Estimates, from a fitted model

Columns: ML-estimated lattice constant [Å]; ML-estimated formation enthalpy [eV/atom]; ML-estimated Debye temperature [K]
SrFeGe (P4/nmm) is 4.181 -0.38 261
Ba<sub>1.88</sub>Sr<sub>0.12</sub>SnO<sub>4</sub> (No. 139) is 4.193 -2.7 388
In<sub>8</sub>Lu<sub>2</sub>Ni (No. 123) is 4.473 -0.38 209
K<sub>2</sub>LiSmCl<sub>6</sub> (No. 225) is 9.95 -2.4 218
Ag6SeI4 (P4/mnc) is 9.72 -0.26 119
Ca<sub>3</sub>NdRhO<sub>6</sub> (No. 167) is 9.36 -2.9 463
LuInAg<sub>2</sub> (No. 225) is 6.83 -0.39 206
Mn<sub>3</sub>Ir<sub>0.5</sub>Co<sub>0.5</sub>Si (No. 198) is 6.78 -0.30 464
RbCrSe<sub>2</sub> (No. 166) is 3.851 -1.0 246
KIn<sub>0.25</sub>Al<sub>0.75</sub>Te<sub>2</sub> (No. 140) is 9.26 -0.9 164
Sr<sub>2</sub>FeCo<sub>0.8</sub>Mn<sub>0.2</sub>O<sub>5.89</sub> (No. 87) is 4.812 -2.3 444
Na<sub>0.6</sub>Mn<sub>0.57</sub>Fe<sub>0.6</sub>Co<sub>0.6</sub>Mo<sub>0.6</sub>Pt<sub>0.03</sub>O<sub>4</sub> (No. 227) is 8.84 -1.8 389
HgRu<sub>2</sub>Zn<sub>10</sub> (No. 134) is 8.91 -0.14 303
Rb<sub>2</sub>MoO<sub>3</sub> (No. 150) is 7.73 -2.0 240
YSbNi2 (Fm-3m) is 6.33 -0.68 280
KP<sub>2</sub>Pt<sub>2</sub> (No. 139) is 4.721 -0.59 196
V<sub>2</sub>ScAg<sub>3</sub>O<sub>8</sub> (No. 164) is 6.81 -2.0 310
SrAlCuP2 (I4/mmm) is 4.065 -0.9 377
Cd<sub>2.73</sub>Al<sub>0.162</sub>Ga<sub>0.018</sub>N<sub>2</sub> (No. 206) is 10.38 0.13 284
Mn<sub>3</sub>Cu<sub>0.52</sub>Pd<sub>0.48</sub>N<sub>0.92</sub> (No. 221) is 3.913 -0.33 395
Cd<sub>0.84</sub>Mg<sub>0.16</sub>O (No. 225) is 5.616 -1.6 371
CeSi3Au (I4mm) is 4.332 -0.55 332
Hf<sub>2</sub>Mn (No. 227) is 7.85 -0.15 234
Sr<sub>0.94</sub>Mn<sub>1.53</sub>Te<sub>0.47</sub>O<sub>6</sub> (No. 149) is 6.033 -2.1 387